Learned estimates of DFT results for known or invented materials:

With ML-r2SCAN, we obtain for LaYSb4 (space group P6/mmm, #191) an estimated band-gap energy of 0.00 eV.

With ML-r2SCAN, we obtain for Sc2Rh2Au (space group P4/mbm) a free-carrier plasma frequency of 3.81 eV.

Calculations on a (0001)-oriented ZnSiTeO6 surface (space group P312, #149) with ML-r2SCAN yield a surface formation energy of 0.81 J/m2.

Calculations on GaSiS (space group R-3m, #166) with ML-r2SCAN+rVV10 yield a ΔEf of -0.51 eV atom⁻¹.